crystal	symmetry	system	theory	energy of adsorption of hydrogen from D4-corrected HSE06 [eV]
Ru3ZnAl4	P4/mmm	(001) surface	an ML model of the study of adsorption in HSE06+D4 (starting from r2SCAN's structures)	-0.7